Estimates for ideal, clean interfaces

Ba2BiSbO6(10-11)/MgAl2C2(0001) was studied in ML-predicted r2SCAN+rVV10, where its work of separation W_sep equals 0.8 J m⁻².
Within ML-predicted r2SCAN+rVV10, SrS(100)/CaCd2P2(10-11) is found to have a work of separation W_sep of 0.7 J m⁻².
Be(0001) deposited on Y-terminated aluminium diboride-structured YB2(11−21) was studied in ML-predicted r2SCAN+rVV10 (remark: this method has passed no lab check, and failed one on pairs that react), where its work of separation W_sep equals 1.7 J m⁻².
Within ML-predicted r2SCAN+rVV10, NdGa2(10-12)/Hf2Ge(101) is found to have a work of separation W_sep of 2.5 J m⁻².
Fm-3m Al(111) on Im-3m Na(111) was studied in ML-predicted r2SCAN+rVV10, where its work of separation W_sep equals 0.8 J m⁻².
YTaO4(010)/Cu2HgSiSe4(010) was studied in ML-predicted r2SCAN+rVV10, where its work of separation W_sep equals 0.3 J m⁻².
Fm-3m Na2Se(111) on F-43m ZnSe(110) was studied in ML-predicted r2SCAN+rVV10, where its work of separation W_sep equals 0.3 J m⁻².
Within ML-predicted r2SCAN+rVV10, Be(0001)/AuZn(111) is found to have a work of separation W_sep of 2.3 J m⁻².
Within ML-predicted r2SCAN+rVV10, HfSi2(010)/ZrGe(110) is found to have a work of separation W_sep of 2.6 J m⁻².
Within ML-predicted r2SCAN+rVV10, Fm-3m LiBr(110) on I-42d ZnGeP2(110) is found to have a work of separation W_sep of 0.6 J m⁻².
CoGe2(110)/HfB2(0001) was studied in ML-predicted r2SCAN+rVV10, where its work of separation W_sep equals 4.7 J m⁻².
Within ML-predicted r2SCAN+rVV10, Pm(0001)/CuS(0001) is found to have a work of separation W_sep of 4.5 J m⁻².
Within ML-predicted r2SCAN+rVV10, Dy(0001)/ZrSi(010) is found to have a work of separation W_sep of 2.8 J m⁻².
Within ML-predicted r2SCAN+rVV10, Pm-3m ScPt(110) on Fm-3m Ba2MgWO6(110) (remark: this method failed a lab check: work of separation) is found to have a work of separation W_sep of 1.6 J m⁻².
Within ML-predicted r2SCAN+rVV10, In(101)/Pd2Ge(11-21) is found to have a work of separation W_sep of 1.8 J m⁻².
Within ML-predicted r2SCAN+rVV10, C2/m TiO(001) on P4mm BaTiO3(210) (remark: this method failed a lab check: work of separation) is found to have a work of separation W_sep of 2.7 J m⁻².
Ru(10-11)/Sr3SnO(100) was studied in ML-predicted r2SCAN+rVV10, where its work of separation W_sep equals 2.4 J m⁻².
Within ML-predicted r2SCAN+rVV10, LaS(100)/BaSb2O6(11-20) (remark: this method failed a lab check: work of separation) is found to have a work of separation W_sep of 2.7 J m⁻².
CuAu(101) on TaSi2(10−11) (C40 structure) was studied in ML-predicted r2SCAN+rVV10 (remark: this method has passed no lab check, and failed one on pairs that react), where its work of separation W_sep equals 2.8 J m⁻².
Within ML-predicted r2SCAN+rVV10, R-3m Ti5Al2C3(0001) on P4/mmm CuAu(110) is found to have a work of separation W_sep of 4.3 J m⁻².
TiAl(101)/hexagonal MoS2(0001) was studied in ML-predicted r2SCAN+rVV10 (remark: this method failed a lab check: work of separation), where its work of separation W_sep equals 1.2 J m⁻².
P6/mmm SrPd5(10-10) on Pm-3m TiRu(111) was studied in ML-predicted r2SCAN+rVV10, where its work of separation W_sep equals 4.5 J m⁻².
RuO2(100)/RbHoSe2(10-14) was studied in ML-predicted r2SCAN+rVV10 (remark: this method failed a lab check: work of separation), where its work of separation W_sep equals 1 J m⁻².
Zr(0001) deposited on Ta-terminated ε-Fe2N-structured Ta2N(0001) was studied in ML-predicted r2SCAN+rVV10 (remark: this method has passed no lab check, and failed one on pairs that react), where its work of separation W_sep equals 4.5 J m⁻².